Estimates from a network trained on simulations

Compound & Space group & System & Functional & Remark & Result \\
\hline
Lu4HfMo3O14 (0001) surface & R-3 & - & ML-r2SCAN+U & - & E_surf 1.29 J/m^2 \\
Sr16TiGe15O48 (100) surface & Fm-3m & - & ML-r2SCAN & - & E_surf 1.28 J/m^2 \\
a-Si0.62Al0.38O0.94N0.58 & - & - & ML-HSE06 & a learned potential made the glass & estimated bandgap with tail states 4.50 eV \\
film of CaTiO3(010) on hexagonal MoS2(0001) & - & - & ML-r2SCAN+rVV10 with HSE06 band edges & - & VBO (CaTiO3 − MoS2) -1.33 eV \\
BaCa3Te4S16 & P2 & neutral S monovacancy, S-rich & ML-r2SCAN & - & ΔE_f 0.04 eV \\
SnS monolayer on a Mg(0001) electrode & - & - & ML-r2SCAN+rVV10 with HSE06 band edges & this method failed a lab check & Schottky barrier height for electrons 0.65 eV \\
SrGa2(P2O7)2 (112) surface & P-1 & from the bulk band edges & ML-HSE06 & - & ionization potential 9.50 eV \\
ZnPdO3 & R3c & - & ML-r2SCAN & - & average electron effective mass 1.25 m_e \\